ML-DD-RSH-CAM gives substitutional C on the O site (CO) in rubidium dichromate [C2/c, monoclinic] (remark: further charges may be stable) a transition level ε(1+/0) measured from the VBM of 4.28 eV.
ML-r2SCAN+D4 gives antimony sulfobromide [P3m1, trigonal] an estimated E_gap of 1.49 eV.
ML-r2SCAN+D3 gives glassy As21Sb12Te67 (remark: a learned potential made the glass) a ΔE_form of 0.09 eV/atom.
ML-r2SCAN meta-GGA predicts that YGa6/6H-SiC(0001) has an energy per unit interface area of 1.48 J/m².
ML-r2SCAN meta-GGA predicts that Cr7W2Mo2 (001) [C2/m, monoclinic] has a surface energy γ of 2.91 J/m².
ML-r2SCAN+rVV10 gives Ba5Te4Se6 [I4/mcm, tetragonal] (evaluated at temperature T = 300 K) a monoisotopic lattice thermal conductivity of 0.75 W/m-K.
ML-r2SCAN+rVV10 predicts that CuGa3Se5 (111) [P1, triclinic] (from the bulk band edges) has an ionization potential of 5.50 eV.
ML-r2SCAN+rVV10 predicts that C26H26Cl2Pa4O2 [P-1, triclinic] has an estimated E_gap of 1.77 eV.